Estimated by a model fitted to DFT

At the surrogate r2SCAN+rVV10 level, a TiAl₃(001)/CuBSe₂(101) stack (remark: this method failed a lab check: work of separation) shows a work of separation of 2.13 J/m². According to surrogate r2SCAN+rVV10, a Pd(111)/SiTe₂(0001) stack has a work of separation of 2.23 J/m². According to surrogate r2SCAN+rVV10, a V(110)/K₂Se₃(010) stack (remark: this method failed a lab check: work of separation) has a work of separation of 3.16 J/m². According to surrogate r2SCAN+rVV10, an Ag₂SO₄(011)/AlInP₂(112) [zincblende (110)] stack has a work of separation of 1.57 J/m². At the surrogate r2SCAN+rVV10 level, an Os(101̄1)/AlF₃(0001) stack (remark: this method failed a lab check: work of separation) shows a work of separation of 0.54 J/m². At the surrogate r2SCAN+rVV10 level, a hexagonal Co(101̄0)/PtCoO₂(0001) stack shows a work of separation of 5.22 J/m². At the surrogate r2SCAN+rVV10 level, RuAl(110) on an Al-terminated Nb₂AlC(0001) (211 MAX structure) substrate (remark: this method has passed no lab check, and failed one on pairs that react) shows a work of separation of 4.25 J/m². At the surrogate r2SCAN+rVV10 level, a NbAs(001)/YbPd(110) stack shows a work of separation of 2.71 J/m².